Estimated by a model fitted to DFT

Within ML-r²SCAN+rVV10, Ibam Ba2ZnSb2(010) with a Fm-3m TaC(100) overlayer (remark: this method failed a lab check: work of separation) is found to have a work of separation of 0.9 J/m².

R3m MoS2(0001) with a F-43m TiCoSb(110) overlayer was studied in ML-r²SCAN+rVV10, where its work of separation equals 0.8 J/m².

Pm-3m ZrRh3(111) on I4/mmm In(101) was studied in ML-r²SCAN+rVV10, where its work of separation equals 3 J/m².

LaInO3(010) (orthorhombic perovskite type) covered by Cd(0001) was studied in ML-r²SCAN+rVV10 (remark: this method failed a lab check: a work of adhesion's change between two substrates), where its work of separation equals 1.8 J/m².

Within ML-r²SCAN+rVV10, Cc BiScO3(010) with a Fm-3m Li2S(110) overlayer is found to have a work of separation of 1.1 J/m².

Within ML-r²SCAN+rVV10, P-42_1c Pd4S(100) with a P4/mmm FePd(001) overlayer is found to have a work of separation of 4.5 J/m².

Pm-3m BaNbO3(110) on R-3m NaInSe2(11-20) was studied in ML-r²SCAN+rVV10 (remark: this method failed a lab check: work of separation), where its work of separation equals 1.6 J/m².

Within ML-r²SCAN+rVV10, I-42d AgInSe2(101) on R-3m RbErO2(0001) is found to have a work of separation of 0.3 J/m².

Within ML-r²SCAN+rVV10, R3m Sb2TeSe2(0001) with a P6/mmm SrPd5(0001) overlayer (remark: this method failed a lab check: work of separation) is found to have a work of separation of 1.5 J/m².

Within ML-r²SCAN+rVV10, Fm-3m NaI(110) with a P2_1/m MoTe2(001) overlayer (remark: this method failed a lab check: work of separation) is found to have a work of separation of 0.2 J/m².

Within ML-r²SCAN+rVV10, Pmn2_1 Cu2MgSiS4(010) with a P4/mbm RbAlF4(100) overlayer is found to have a work of separation of 0.3 J/m².

Within ML-r²SCAN+rVV10, I4/mcm TlInSe2(211) with a P6_3/mmc AlTi4N3(0001) overlayer (remark: this method failed a lab check: work of separation) is found to have a work of separation of 2.8 J/m².

Within ML-r²SCAN+rVV10, P6_3/mmc Zn(10-10) with a P6_3/mmc VP(10-10) overlayer is found to have a work of separation of 1.7 J/m².

Within ML-r²SCAN+rVV10, Fm-3m Co2FeAl(110) on Pm-3m PrHg(100) is found to have a work of separation of 3.2 J/m².

Within ML-r²SCAN+rVV10, P63/mmc V2GaC(10-10) on Fm-3m La(111) is found to have a work of separation of 2.2 J/m².

Im-3m Nb(111) on F-43m AlAs(111)A was studied in ML-r²SCAN+rVV10 (remark: this method failed a lab check: work of separation), where its work of separation equals 3.2 J/m².